Estimates, from a fitted model

Slide 4: Cu0.01Bi2Te2.76Se0.24 at a glance
ML-estimated lattice thermal conductivity: 1.29 W m⁻¹ K⁻¹
Slide 4: La0.89Fe3.4Os0.6Sb12.02 at a glance
ML-estimated lattice thermal conductivity: 1.53 W m⁻¹ K⁻¹